ML-hybrid DFT (HSE06) gives rhombohedral FrZn4Sb3O12 (#146) an ε∞ of 3.50.
ML-DFT (r2SCAN) gives Hg2Pd4WAu (P63/mmc) a shear modulus G of 37.6 GPa.
ML-hybrid DFT (HSE06) gives Sb6MoO12 (P-1) a predicted electronic band gap of 2.99 eV.
ML-r²SCAN+rVV10 with HSE06 band edges gives cubic BaSnO3(100)/rhombohedral RbTmS2(0001) (remark: 4f levels left out) a ΔEv (BaSnO3 relative to RbTmS2) of -2.37 eV.
ML-hybrid DFT (HSE06) predicts that an In_Cd center in orthorhombic Cu2CdSiTe2S2 (#42) (remark: further charges may be stable) has an E(0/-) - E_VBM of 0.84 eV.
ML-DFT (r2SCAN) predicts that RaCd4TiO(PO4)4 (Imma) has an effective mass of electrons of 4.6 m₀.
ML-r²SCAN+rVV10 with HSE06 band edges predicts that polar orthorhombic ZrO2(110)/orthorhombic inverse perovskite Sr3SiO(100) has a ΔEv (ZrO2 relative to Sr3SiO) of -4.66 eV.
ML-HSE06 with spin-orbit coupling predicts that hexagonal BeS (#186) has a predicted electronic band gap of 4.46 eV.
ML-DFT (r2SCAN) gives amorphous aluminum tantalum oxynitride (Ta/(Al+Ta) = 0.3, N/(N+O) = 0.12) (remark: a learned potential made the glass) a static dielectric constant of 12.1.
ML-r²SCAN+rVV10 predicts that monoclinic NbSb2(20-1) on top of cubic HfO2(111) (remark: this method failed a lab check) has an ideal work of separation of 0.51 J/m^2.
ML-r²SCAN+rVV10 predicts that Na2SiO2(OH)2·5H2O (P21) has a hole effective mass of 21.4 m₀.
ML-DFT (r2SCAN) gives monoclinic Ba2AlZn4Pt2 (#11) a bulk modulus B of 54 GPa.
ML-hybrid DFT (HSE06) gives an Al_Zn center in orthorhombic Zn2ScTi2TaO10 (#59) (remark: further charges may be stable) an E(0/-) - E_VBM of 4.37 eV.
ML-DFT (r2SCAN) gives tetragonal Sc4FeCu (#123) a Drude plasma frequency of 2.90 eV.
ML-r²SCAN with HSE06 band edges predicts that a Si_Al center in tetragonal Al4C2SeS (#82) (remark: further charges may be stable) has an E(+/0) - E_VBM of 2.21 eV.
ML-DFT (r2SCAN) predicts that the gallium–scandium anti-site defect pair in monoclinic ScGa3O6 (#15) (charge: 0) has a swap energy ΔE_swap for two nearby atoms of 0.22 eV.